Estimated by a model fitted to DFT

In(101) on ZnTiO3(10−14) (ilmenite structure); surrogate r²SCAN+rVV10 (remark: this method failed a lab check: a work of adhesion's change between two substrates); work of interfacial separation per unit area: 0.59 J/m²
pyrite-type PdSb2(111) on top of hexagonal MgB2(10-11); surrogate r²SCAN+rVV10; interface separation energy: 2.16 J/m²
body-centered tetragonal In(001) on top of bcc Mo(100); surrogate r²SCAN+rVV10; interface separation energy: 3.53 J/m²
anti-ThCr2Si2-type Gd2BiO2(001) on top of cubic ZrB12(111); surrogate r²SCAN+rVV10; interface separation energy: 3.88 J/m²
cubic HfRu(100) on top of marcasite-type CuSe2(001); surrogate r²SCAN+rVV10; interface separation energy: 3.8 J/m²
Pm-3m TiIr3(111) on Pnnm NiSb2(101); surrogate r²SCAN+rVV10; interface separation energy: 2.65 J/m²
α-Pt2Si(100) on top of cubic YPd3(111); surrogate r²SCAN+rVV10; interface separation energy: 3.14 J/m²
fcc Cu(110) on top of cubic CdSe(110); surrogate r²SCAN+rVV10 (remark: this method failed a lab check: work of separation); interface separation energy: 1.5 J/m²